Neural-network predictions for possibly hypothetical materials.

ML-DFT (r2SCAN) gives Ta₂₂Si₅.₉Y₃.₁O₆₄.₂N₄.₈ glass (remark: a learned potential made the glass) a formation energy per atom (ΔE_f) of -2.85 eV atom⁻¹.

ML-r2SCAN+D3 gives Ge-S-Ga-Sb glass (34 at.% S, 25 at.% Ga and 7 at.% Sb, balance Ge) (remark: a learned potential made the glass) a formation energy per atom (ΔE_f) of -0.28 eV atom⁻¹.

ML-DFT (r2SCAN) gives amorphous Y36Al33Sb31 oxide (remark: a learned potential made the glass) a formation energy per atom (ΔE_f) of -2.90 eV atom⁻¹.

ML-DFT (r2SCAN) predicts that Al-Ta-Si-O glass (cation ratio Al:Ta:Si = 74:16:10) (remark: a learned potential made the glass) has a formation energy per atom (ΔE_f) of -3.07 eV atom⁻¹.

ML-r2SCAN+D3 predicts that S-Se-Si-Sb glass (26 at.% Se, 20 at.% Si and 13 at.% Sb, balance S) (remark: a learned potential made the glass) has a formation energy per atom (ΔE_f) of -0.42 eV atom⁻¹.

ML-DFT (r2SCAN) gives amorphous Al80Mg11Si9 oxide (remark: a learned potential made the glass) a formation energy per atom (ΔE_f) of -3.08 eV atom⁻¹.

ML-DFT (r2SCAN) predicts that amorphous As65Al35 oxynitride with 20% N (remark: a learned potential made the glass) has a formation energy per atom (ΔE_f) of -1.97 eV atom⁻¹.

ML-DFT (r2SCAN) gives Y-Si-Al-Mg-O glass (cation ratio Y:Si:Al:Mg = 30:28:26:16) (remark: a learned potential made the glass) a formation energy per atom (ΔE_f) of -3.26 eV atom⁻¹.